Estimated by a model fitted to DFT

We ran ML-HSE06 on the Te-on-S substitution in the first coordination shell of Nb on the Zn sublattice in zinc-blende ZnS (remark: shallow levels aren't counted) and found that its thermodynamic 0/-1 level above the valence band is 3.02 eV.
When C substituting for N neighboring vanadium in an interstitial position in β-Si₃N₄ is calculated with ML-predicted HSE06, the E_b for Fermi energy at mid-gap (positive = bound) is 1.77 eV.
We ran estimated HSE06 on an extra Li atom between lattice sites and the Be-on-Al substitution on neighbouring sites in wurtzite AlN (remark: shallow levels aren't counted) and found that its ε(+1/0) above the valence band maximum is 0.29 eV.
We ran estimated r2SCAN on the La_Al–V_Al complex [-3] in zinc-blende AlAs and found that its migration barrier is 2.39 eV.
We ran estimated HSE06 on a cobalt atom at an interstitial site beside niobium replacing a hafnium atom in m-HfO2 and found that its binding energy when E_F lies at the conduction band's bottom is 0.26 eV.
When a single B atom replacing C paired with Bi occupying one Si site at nearest-neighbour distance in 4H-SiC is calculated with ML-predicted HSE06, the energy lowering upon pairing, B_C(0) + Bi_Si(+1) → B_C–Bi_Si(+1) is 0.76 eV.
When C_As + V_As complex with charge -2 in GaAs (zinc-blende) is calculated with estimated r2SCAN, the migration barrier is 2.51 eV.
When the C_O-F_O pair in rutile GeO2 (P42/mnm) is calculated with ML-estimated HSE06 (remark: shallow levels aren't counted), the distance of the +3/+1 level below the conduction band is 2.25 eV.